# Estimates from a network trained on simulations for possibly hypothetical materials (not calculations)

We ran ML-r2SCAN on PdCo [I4_1/amd, no. 141] and found that its small-sphere absorption in water over the 400–700 nm range is 14.1 μm²/μm³.